Surrogate-model predictions

Crystal, Method, Remark, Work of separation [J/m2]
hexagonal YGa2(0001) on a fcc Al(100) substrate, ML-estimated r²SCAN+rVV10, -, 2.39
cubic YPt3(110) on an orthorhombic Sr3Sn2O7(100) substrate, ML-estimated r²SCAN+rVV10, this method failed a lab check: work of separation, 1.42
hexagonal Sc5Ge3(10-10) on a fluorite-type RaF2(111) substrate, ML-estimated r²SCAN+rVV10, this method failed a lab check: work of separation, 1.29
cubic KZnF3(110) on a hexagonal InGaO3(11-20) substrate, ML-estimated r²SCAN+rVV10, -, 1.18
fcc Au(110) on a tetragonal W5Si3(110) substrate, ML-estimated r²SCAN+rVV10, -, 3.28
4H-CdBr2(0001) [4H polytype] on a rock-salt MgO(100) substrate, ML-estimated r²SCAN+rVV10, -, 0.25
trigonal Ag2F(01-11) on a rhombohedral Al4C3(0001) substrate, ML-estimated r²SCAN+rVV10, this method failed a lab check: work of separation, 1.78
Tl(0001) on AlF3(11−20) (rhombohedral trifluoride structure), ML-estimated r²SCAN+rVV10, this method failed a lab check: a work of adhesion's change between two substrates, 0.3
Pnma NiSi(111) on Cmcm Fe3Al2Si4(001), ML-estimated r²SCAN+rVV10, -, 3.79
V(110) on top of NbSi2(11−21), ML-estimated r²SCAN+rVV10, "this method has passed no lab check, and failed one on pairs that react", 4.69
cubic Ir(110) on a rhombohedral Sr2NI(0001) substrate, ML-estimated r²SCAN+rVV10, this method failed a lab check: work of separation, 0.77
hexagonal MgB2(0001) on an orthorhombic FeB(110) substrate, ML-estimated r²SCAN+rVV10, -, 4.32
orthorhombic CrB(010) on a bcc Mo(110) substrate, ML-estimated r²SCAN+rVV10, -, 5.4
I4/mcm Ta2B(101) on Cmcm NiB(010), ML-estimated r²SCAN+rVV10, -, 4.35
Fm-3m Au(110) on Pnma Nb2C(100), ML-estimated r²SCAN+rVV10, -, 3.63
cubic Fe4N(110) on a hexagonal MnBi(10-10) substrate, ML-estimated r²SCAN+rVV10, -, 2.4
Fm-3m GeTe(110) on Fddd Sc2S3(001), ML-estimated r²SCAN+rVV10, -, 0.45
cubic YPt3(100) on a tetragonal NbP(001) substrate, ML-estimated r²SCAN+rVV10, -, 4.75
cubic KCl(110) on a monoclinic HfS3(001) substrate, ML-estimated r²SCAN+rVV10, -, 0.23
cubic CoSi(110) on a rhombohedral B6As(10-11) substrate, ML-estimated r²SCAN+rVV10, this method failed a lab check: work of separation, 2.66
Sn(100) on OsO2(110) (rutile structure), ML-estimated r²SCAN+rVV10, "this method has passed no lab check, and failed one on pairs that react", 1.79
cubic ZnSe(110) on a cubic Bi4Si3O12(110) substrate, ML-estimated r²SCAN+rVV10, -, 0.45
hexagonal TiSe(10-10) on a cubic LaAlO3(100) substrate, ML-estimated r²SCAN+rVV10, this method failed a lab check: work of separation, 1.37
rhombohedral ZnPdF6(0001) on a β-TeO3(0001) substrate, ML-estimated r²SCAN+rVV10, -, 1.5